Q: What does ML-r2SCAN+U give for MnZnSi2O6 (C2/c)?
A: The bulk modulus is 103 GPa.

Q: What does ML-r2SCAN+rVV10 with HSE06 band edges give for I at the S position in Sn3HgCs2S8 (P2_12_12_1) (growth conditions most conducive to defect formation) (remark: further charges may be stable)?
A: The formation energy with the Fermi level at midgap is 0.90 eV.

Q: What does ML-r²SCAN give for Au6Pd3Ag3Cu12Zn4 (Amm2)?
A: The heat of formation is -0.12 eV/atom.

Task: estimate the ML-r2SCAN+rVV10 result for the (10-1) surface of Tl2Mg3Se4 (C2/c).
Answer: ionization potential (IP) 5.16 eV

Q: What does ML-r2SCAN+rVV10 give for single-layer WSe2 in contact with RuO2(110)?
A: The unrelaxed work of adhesion is 0.42 J m-2.

Task: estimate the ML-r2SCAN with HSE06's shift result for a-Si65Te27S8 (at.%) (remark: a learned potential made the glass; this method failed a lab check).
Answer: estimated Tauc gap 1.14 eV

Task: estimate the ML-r2SCAN+U result for Mn14Mg13O42 (R-3) (remark: without LO-TO splitting).
Answer: top zone-centre optical mode 727 1/cm

Q: What does ML-r²SCAN give for a single Zn ↔ Ta site swap in Zn2TaMg (P4/mmm) (charge: 0)?
A: The close anti-site pair energy is 1.43 eV.

Q: What does ML-r²SCAN give for TaZr on amorphous HfSiO4 with 7 O/nm² between them (remark: a learned potential made the glass)?
A: The unrelaxed W_sep is 1.90 J m-2.

Task: estimate the ML-r2SCAN+rVV10 result for amorphous Zr64Te31In5 oxide (remark: a learned potential made the glass).
Answer: mass density (ρ) 5.43 g/cm³

Task: estimate the ML-HSE06+SOC result for the In0.8125Ga0.1875As0.6875P0.3125/In0.6875Al0.3125As interface, coherently strained to (001)-oriented In0.625Al0.375As (remark: this method failed a lab check).
Answer: valence-band edge of In0.8125Ga0.1875As0.6875P0.3125 above that of In0.6875Al0.3125As 0.04 eV

Task: estimate the ML-r2SCAN+rVV10 result for monolayer PdSe2 on Mg(0001).
Answer: unrelaxed work of adhesion 3.45 J m-2

Task: estimate the ML-r²SCAN result for NaLuP2Se6 (P42/m).
Answer: static dielectric constant 10.3

Q: What does ML-r²SCAN give for a-Al2O3–SiO2–HfO2–TiO2 (18.3 mol% Al2O3, 34.3 mol% SiO2, 26 mol% HfO2, 21.3 mol% TiO2) (remark: a learned potential made the glass)?
A: The ε(0) is 10.4.

Q: What does ML-r²SCAN give for a Sc5Ge2P2(100) slab (Cmce)?
A: The specific surface energy is 0.98 J m-2.

Task: estimate the ML-r²SCAN result for K on 6H-SiC(000-1).
Answer: specific interface energy γ_i 2.20 J m-2